Machine-learning estimates, not calculations

Compound  Method  Ideal work of separation [J m⁻²]
cubic LaCd(110)/tetragonal Ta3B2(110) interface  ML-estimated r2SCAN+rVV10  2.95